At the ML-r2SCAN+U level, NiZr$_2$O$_5$ (#11) shows a bulk modulus of 176 GPa.
According to ML-r2SCAN, Al$_8$Bi$_6$O$_{27}$F (#1) has a bulk modulus of 171 GPa.